Surrogate-model predictions for known or invented materials (not first-principles results)

LiYBr4 (space group P2/c) by ML-DFT-HSE06 -> estimated VBM–CBM gap 4.99 eV
Mn7O8F6 (space group P1) by ML-r2SCAN+U -> B_0 112 GPa
Sc3Pb4O3 (221) (space group Pm-3m) by ML-RPBE -> ΔE_ads(CO) at the RPBE level -0.57 eV
LaYSe3 (100) (space group P2_1/m), from the bulk band edges by ML-r2SCAN+rVV10 -> E_vac − E_VBM 5.52 eV
Mn2Zn5Ga3Ni3Pt2 (010) (space group C2/m) by ML-DFT-r2SCAN -> hydrogen adsorption energy calculated with the r²SCAN functional -0.39 eV
MgZn3Fe3SeI2O8 (space group P21) by ML-DFT-r2SCAN -> rigidity modulus 19.0 GPa
VMgO5 (space group Cm), neutral oxygen vacancy, O-rich chemical potentials by ML-r2SCAN+U -> formation energy 0.04 eV
melt-quenched amorphous W0.26As0.13Se0.61 by ML-r2SCAN with HSE06's shift (remark: a learned potential made the glass; this method failed a lab check) -> estimated Tauc band gap 1.79 eV